Machine-learning estimates, not calculations

We ran surrogate r²SCAN+rVV10 on WB(110) (α-MoB type) covered by Pd(001) (remark: this method has passed no lab check, and failed one on pairs that react) and found that its interfacial work of separation is 4.14 J m⁻².
When MgPd(100)/TiSi<sub>2</sub>(001) (Fddd) is calculated with surrogate r²SCAN+rVV10, the interfacial work of separation is 3.25 J m⁻².
When TiB(001)/HfN(100) is calculated with surrogate r²SCAN+rVV10, the interfacial work of separation is 4.49 J m⁻².
When TiIr<sub>3</sub>(100)/HgCdTe<sub>2</sub>(100) [zincblende (110)] is calculated with surrogate r²SCAN+rVV10 (remark: this method failed a lab check: work of separation), the interfacial work of separation is 2.58 J m⁻².